Surrogate-model predictions for known or invented materials (not first-principles results)

Nb₂CoPt in P2₁/m, monoclinic; ML-r²SCAN; average speed of sound 2.79 km/s
Cs₆TeO₆ in R3̄, rhombohedral; ML-r²SCAN; average speed of sound 1.66 km/s
NH₄HF₂ in Pmna, orthorhombic; ML-r²SCAN+rVV10; average speed of sound 2.89 km/s
CaGa2P2 in R-3m; ML-r²SCAN; average speed of sound 4.13 km/s